Estimated by a model fitted to DFT

ML-HSE06 run on monoclinic HfO2 in P21/c, Lu on the Hf sublattice as a nearest neighbour of one Al atom in place of a host Hf atom finished: binding energy in the neutral charge state = 1.52 eV
ML-estimated HSE06 run on 4H-SiC in P63mc, Bi on Si's site next to Mg on C's site finished: binding energy associated with Bi_Si(+1) + Mg_C(0) → Bi_Si–Mg_C(+1) = 1.27 eV